Estimates, from a fitted model

# ML-estimated highest phonon frequency [wavenumbers]; ML-estimated linear thermal expansion coefficient [10⁻⁶ K⁻¹]; ML-estimated incompressibility [GPa]; ML-estimated Young's modulus E [GPa]; ML-estimated formation enthalpy [eV/atom]
Sr<sub>2</sub>Fe<sub>0.21</sub>Ni<sub>0.79</sub>Te<sub>0.91</sub>O<sub>6</sub> [No. 12] is 752, 10.9, 140, 136, -2.29
AsNa is 251, 30.5, 26, 33.7, -0.40
Cl<sub>5</sub>Ti is 497, 30.0, 7.7, 12.3, -1.56
Cs2NaY0.97Cr0.03Cl6 is 284, 31.7, 21, 28.7, -2.47
Ge<sub>3</sub>KNbO<sub>9</sub> is 988, 6.1, 60, 90, -2.20
Ca<sub>2</sub>CrMgO<sub>6</sub> is 802, 12.5, 130, 161, -2.72
As<sub>0.06</sub>P<sub>1.94</sub>O<sub>3</sub> is 1239, 29.4, 14, 27.0, -1.84
NaErH$_4$ (sodium erbium hydride) is 1301, 23.4, 41, 70, -0.49
Cu3TeO3F is 670, 15.1, 53, 44.5, -0.95
Si0.7Sn0.3 is 470, 4.0, 76, 111, 0.05
Na<sub>6</sub>Nb<sub>2</sub>O<sub>17</sub>Sr<sub>3</sub>Ti<sub>3</sub> is 826, 12.7, 80, 125, -2.90
Bi2Se9Ti3 is 295, 15.3, 41, 51, -0.87
Cs<sub>2</sub>F<sub>12</sub>Gd<sub>3</sub>Na is 447, 17.9, 52, 57, -3.95
Fe<sub>0.91</sub>V<sub>0.1</sub>Se is 302, 16.5, 39, 57, -0.41
CrS<sub>4</sub>Se is 475, 17.4, 21, 38.3, -0.39
Nb<sub>0.9</sub>Ta<sub>0.1</sub>C<sub>0.93</sub> is 621, 7.5, 300, 473, -0.73